Machine-learning estimates for materials that may not exist

Task: estimate the ML-r²SCAN+rVV10 result for Ba0.68Bi0.22Sb0.1 metallic glass (remark: a learned potential made the glass).
Answer: Young's modulus 22.7 GPa

Task: estimate the ML-r²SCAN+rVV10 result for amorphous silicon yttrium boron oxynitride (Y/(Si+Y+B) = 0.3, B/(Si+Y+B) = 0.03, N/(N+O) = 0.35) (remark: a learned potential made the glass).
Answer: Young's modulus 118 GPa

Task: estimate the ML-r²SCAN+rVV10 result for amorphous Sb37Ge16Se17Te30 (remark: a learned potential made the glass).
Answer: Young's modulus 24.2 GPa

Q: What does ML-r²SCAN+rVV10 give for amorphous Al80Sc20 oxynitride with 38% N (remark: a learned potential made the glass)?
A: The Young's modulus is 173 GPa.

Task: estimate the ML-r²SCAN+rVV10 result for amorphous Zn73Si17Al10 oxide (remark: a learned potential made the glass).
Answer: Young's modulus 89 GPa

Q: What does ML-r²SCAN+rVV10 give for a-Nb0.51Si0.17Ga0.17In0.15O2.1 (remark: a learned potential made the glass)?
A: The Young's modulus is 74 GPa.

Q: What does ML-r²SCAN+rVV10 give for amorphous Fe63Al37 oxide (remark: a learned potential made the glass)?
A: The Young's modulus is 121 GPa.

Q: What does ML-r²SCAN+rVV10 give for amorphous Ge2Te75Se23 (remark: a learned potential made the glass)?
A: The Young's modulus is 17.9 GPa.

Task: estimate the ML-r²SCAN+rVV10 result for amorphous P66H34 oxynitride with 40% N (remark: a learned potential made the glass).
Answer: Young's modulus 82 GPa

Q: What does ML-r²SCAN+rVV10 give for amorphous Al68Hf28La4 oxide (remark: a learned potential made the glass)?
A: The Young's modulus is 148 GPa.

Task: estimate the ML-r²SCAN+rVV10 result for amorphous silicon boron calcium oxynitride (B/(Si+B+Ca) = 0.26, Ca/(Si+B+Ca) = 0.17, N/(N+O) = 0.51) (remark: a learned potential made the glass).
Answer: Young's modulus 112 GPa

Q: What does ML-r²SCAN+rVV10 give for a-Hf0.7Na0.3O1.55 (remark: a learned potential made the glass)?
A: The Young's modulus is 110 GPa.

Q: What does ML-r²SCAN+rVV10 give for amorphous Si82H12N6 at 2.346 g/cm³ (remark: a learned potential made the glass)?
A: The Young's modulus is 111 GPa.

Q: What does ML-r²SCAN+rVV10 give for amorphous germanium-hydrogen (81 at.% Ge and 19 at.% H, mass density 1.867 g cm⁻³) (remark: a learned potential made the glass)?
A: The Young's modulus is 67 GPa.

Q: What does ML-r²SCAN+rVV10 give for a-S0.67Ba0.21Zr0.12 (remark: a learned potential made the glass)?
A: The Young's modulus is 31.5 GPa.

Task: estimate the ML-r²SCAN+rVV10 result for amorphous Ni55Ti45 oxide (remark: a learned potential made the glass).
Answer: Young's modulus 118 GPa

Q: What does ML-r²SCAN+rVV10 give for amorphous scandium boron oxynitride (B/(Sc+B) = 0.25, N/(N+O) = 0.36) (remark: a learned potential made the glass)?
A: The Young's modulus is 129 GPa.

Q: What does ML-r²SCAN+rVV10 give for amorphous Mo57Sr25Ti11Nb7 oxide (remark: a learned potential made the glass)?
A: The Young's modulus is 47.5 GPa.

Task: estimate the ML-r²SCAN+rVV10 result for amorphous Ca84P11Sn5 oxide (remark: a learned potential made the glass).
Answer: Young's modulus 73 GPa

Task: estimate the ML-r²SCAN+rVV10 result for amorphous Al45Pb16Te39 (remark: a learned potential made the glass).
Answer: Young's modulus 38.8 GPa

Q: What does ML-r²SCAN+rVV10 give for a-Si0.74B0.14Mg0.12O1.81 (remark: a learned potential made the glass)?
A: The Young's modulus is 62 GPa.

Q: What does ML-r²SCAN+rVV10 give for amorphous Ge20Sb17As43S20 (remark: a learned potential made the glass)?
A: The Young's modulus is 34.5 GPa.

Q: What does ML-r²SCAN+rVV10 give for a-S0.48As0.37In0.15 (remark: a learned potential made the glass)?
A: The Young's modulus is 26.6 GPa.

Q: What does ML-r²SCAN+rVV10 give for a-W0.68Hf0.15Sb0.12Se0.05 (remark: a learned potential made the glass)?
A: The Young's modulus is 146 GPa.

Task: estimate the ML-r²SCAN+rVV10 result for amorphous Sb18Ge7S62As13 (remark: a learned potential made the glass).
Answer: Young's modulus 17.0 GPa

Q: What does ML-r²SCAN+rVV10 give for a-Sn0.31Ga0.28Al0.23In0.18O1.66 (remark: a learned potential made the glass)?
A: The Young's modulus is 128 GPa.

Task: estimate the ML-r²SCAN+rVV10 result for a-Li0.73Ga0.21Pb0.06O0.74 (remark: a learned potential made the glass).
Answer: Young's modulus 71 GPa

Task: estimate the ML-r²SCAN+rVV10 result for amorphous Ge35Se23Te42 (remark: a learned potential made the glass).
Answer: Young's modulus 20.9 GPa

Q: What does ML-r²SCAN give for Co0.69Fe0.22B0.09 metallic glass (remark: a learned potential made the glass; the modulus is about 15% above a fully relaxed glass's)?
A: The Young's modulus is 160 GPa.

Q: What does ML-r²SCAN+rVV10 give for a-As0.45Se0.31Ge0.24 (remark: a learned potential made the glass)?
A: The Young's modulus is 27.1 GPa.

Q: What does ML-r²SCAN+rVV10 give for amorphous Se76Sc24 oxide (remark: a learned potential made the glass)?
A: The Young's modulus is 43.8 GPa.

Task: estimate the ML-r²SCAN+rVV10 result for amorphous hafnium zirconium oxynitride (Zr/(Hf+Zr) = 0.17, N/(N+O) = 0.22) (remark: a learned potential made the glass).
Answer: Young's modulus 158 GPa